Rough figures, taken from calculations and perturbed at random

Ag migration by the interstitial mechanism in Sc2O3 (Ia-3) (bixbyite, charge +1) was studied in approximate r2SCAN, where its migration barrier (in all three dimensions) equals 1.05 eV.
Within approximate HSE06, Co hopping between interstitial positions in hexagonal BN (No. 194) (net charge 0, unpaired electrons: 1) is found to have a migration barrier (within the (0 0 1) plane) of 0.3 eV.